A fitted model's guesses for possibly hypothetical materials (not first-principles results):

According to ML-r2SCAN+rVV10 with HSE06 band edges, Y2SiO5(11-1) covered by Al4C3(0001) has a valence band lineup (Al4C3 measured from Y2SiO5) of 3.34 eV.

At the ML-r2SCAN level, the (104) surface of La5AuIn4 (P4/mmm) shows a workfunction of 3.20 eV.

According to ML-r2SCAN, glassy ZrCr (atomic ratio Zr:Cr = 72:28) (remark: a learned potential made the glass) has a mass per unit volume of 6.46 g/cm³.

At the ML-r2SCAN+rVV10 level, monolayer WSe2 on AuAl2(111) shows an unrelaxed work of adhesion of 0.49 J/m².

At the ML-r2SCAN with HSE06 band edges level, a W atom occupying a Ta lattice site in lanthanum tantalate (P21/c) (remark: further charges may be stable) shows a (+/0) defect level above the top of the valence band of 3.82 eV.

At the ML-r2SCAN+rVV10 level, InZnPTe(0001) (P3m1) shows a surface energy γ of 0.59 J/m².

At the ML-r2SCAN level, Al4FeZrN6 (R3m) shows a B0 of 206 GPa.

At the ML-r2SCAN with HSE06 band edges level, a NbGe2 contact to c-BN(001) (remark: this method failed a lab check) shows a φBn of 3.18 eV.

At the ML-HSEsol level, lutetium pyrogermanate (Fd-3m) shows an E_f of -2.79 eV/atom.

According to ML-r2SCAN, Zr and S on each other's sites in Ni3ZrS3 (R-3) (charge: 0) has an E_f (close antisite pair) of 5.71 eV.

According to ML-r2SCAN, the (101) surface of YZn6Ga2N7 (P-4m2) has a surface energy γ of 1.38 J/m².

According to ML-HSE06, tetragonal bismuth ferrite has an electronic part of the relative permittivity (εel) of 5.82.

At the ML-HSE06+SOC level, the In0.3125Ga0.6875As/In0.375Al0.3125Ga0.3125P interface (substrate: AlAs0.875Sb0.125(001)) (remark: this method failed a lab check) shows a valence band lineup (In0.3125Ga0.6875As measured from In0.375Al0.3125Ga0.3125P) of 0.59 eV.

According to ML-r2SCAN, quasi-harmonic to first order, OsN2 (Pa-3) has an average linear CTE at 300 K (r2SCAN) of 4.4 10⁻⁶/K.

According to ML-r2SCAN with hybrid band edges, the Ti0.7Ga0.3O1.85/GaN interface (remark: a learned potential made the glass; this method failed a lab check) has a conduction band lineup (Ti0.7Ga0.3O1.85 measured from GaN) of 0.92 eV.

At the ML-HSE06+SOC level, the Sn/Si0.75Ge0.25 interface (substrate: Si0.25Ge0.75(110)) (remark: this method failed a lab check) shows a valence band lineup (Sn measured from Si0.75Ge0.25) of 0.79 eV.

According to an ML model of a dielectric-dependent hybrid+SOC, the LaScO3/SrHf0.25Ti0.75O3 interface (substrate: K0.5Na0.5Ta0.75Nb0.25O3(001)) (remark: this method failed a lab check) has a conduction band lineup (SrHf0.25Ti0.75O3 measured from LaScO3) of -2.55 eV.

According to ML-r2SCAN with HSE06 band edges, a Zr2Cu contact to InP(110) (remark: this method failed a lab check) has a φBn of 0.29 eV.

At the ML model of the study of a defect (r2SCAN, against HSE06's band edges) level, H at an interstitial site in CoCsC4O4 (I-4) (remark: further charges may be stable) shows a formation energy of the defect with the Fermi level at mid-gap, under growth conditions that favour it of 1.71 eV.

According to ML-r2SCAN+U, BiAgO2 (Pca21) has an E_f of -0.89 eV/atom.

At the ML-RPBE level, Zr7NiTe14(01-12) (P-3) shows a ΔE_N (RPBE) of 0.16 eV.

According to ML-r2SCAN, one silicon and one neodymium atom with their lattice sites swapped in Li3YbNd2Si3 (P2_1/c, monoclinic) (charge: 0) has an E_f (close antisite pair) of 4.18 eV.

At the ML-r2SCAN+rVV10 level, a neutral P vacancy in ZrP2Se7 (Fddd) (P-rich) shows an E_f of 1.95 eV.

According to ML-r2SCAN, Sn15Ta48Ru (Fmm2) has a shear modulus G of 67 GPa.